Output of a DFT surrogate (not calculations):

Task: estimate the ML-PBEsol result for the (130) surface of Th3Mn3P22 (Cmcm).
Answer: E_vac − E_F 4.6 eV

Q: What does ML-r2SCAN give for YTa2O5N (Pnma)?
A: The ion-clamped dielectric constant is 5.6.